Read every value below as a machine-learned estimate of what the stated method would give, not as a calculation or measurement. Some random noise has been added.

The table lists the estimated r²SCAN dopant segregation energy (positive if the dopant prefers the semiconductor interior to every interface site) for tin on the Si sublattice at the boundary between Si (001) and a film of Pd (remark: an idealized interface) as about -0.9 eV.
System: interstitial C next to substitutional Fe in diamond (C); functional: estimated HSE; binding energy (positive if they attract) (between neutral defects): 2.43 eV.
The estimated r²SCAN value of the segregation energy (negative when the best interface site is more stable than a site inside the semiconductor) for one hafnium atom in an interstitial position at the RhSi/SiGe (110) interface (remark: an idealized interface) is -3.2 eV.
The estimated HSE result for the complex binding energy for neutral pair from neutral constituents (energy cost of separating the pair) of the complex formed by substitutional titanium on the silicon site and substitutional selenium on the carbon site (TiSi–SeC) in zinc-blende SiC is 1.0 eV.
In the case of TaSi₂ (101̄1) coated with Sn (100), with magnesium at 1.08 monolayer coverage at the boundary (remark: not checked against measurements), the work of separation from estimated r²SCAN is 1.3 J m⁻².
In estimated HSE, the binding energy (positive if they attract) (between neutral defects) associated with the S-Ni pair ($\mathrm{S_{i}}$–$\mathrm{Ni_{i}}$) in zinc-blende gallium antimonide is 1.1 eV.
Note on the Ni (001)/baddeleyite-type HfO₂ (001) stack with 7.6e14 zirconium atoms per square centimetre between the layers (remark: not checked against measurements): work of adhesion (energy per area to part the interface into relaxed surfaces, leaving the impurity where the energy is lower) with estimated r²SCAN is about 2.8 J m⁻².
Result for a substitutional S impurity adjacent to a substitutional vanadium impurity in germanium, estimated HSE level, binding energy (positive if they attract) (between neutral defects): 1.7 eV.
Checked the estimated HSE pairing energy (> 0 is attractive) for neutral defects for the Na–Na complex (Na_{Si}–Na_{i}) in diamond cubic Si and got 2.2 eV.
The estimated HSE number for the pair binding energy (positive = bound) for neutral pair from neutral constituents of the Fe<sub>i</sub>–Ca<sub>Si</sub> complex in silicon (Si) is about 2.4 eV.
Question: For a defect pair of selenium incorporated on the phosphorus sublattice and niobium in an interstitial position (Se_P–Nb_i) in zincblende InP (F-43m), what is the pairing energy (positive = bound) for neutral pair from neutral constituents in estimated HSE? Answer: -0.1 eV.
Next is substitutional germanium on the Si site at the boundary between Si (001) and a film of amorphous Lu₀.₈Ti₀.₂O₁.₆ (remark: an idealized interface; a learned potential made the glass), where estimated r²SCAN puts the dopant segregation energy (positive if the dopant prefers the semiconductor interior to every interface site) at -0.2 eV.
Estimated r²SCAN puts the segregation energy (negative when the best interface site is more stable than a site inside the semiconductor) for arsenic at a site normally held by Si at the junction of AuCu (relaxed from COD 9004223) and Si (001) (remark: an idealized interface) at -0.6 eV.
The estimated HSE binding energy (positive if they attract) (between neutral defects) for the P_Si-Zr_Si complex in zincblende SiGe (F-43m, cubic, chemically ordered alloy) is 0.22 eV.
Next is interstitial Co next to interstitial Cu in zinc-blende ZnS (F-43m), where estimated HSE puts the binding energy Eb for neutral defects (energy released on pairing) at 0.7 eV.
The estimated HSE association energy (positive if bound) for neutral pair from neutral constituents for zinc replacing cerium adjacent to magnesium replacing cerium (ZnCe–MgCe) in fluorite CeO$_2$ is 0.56 eV.
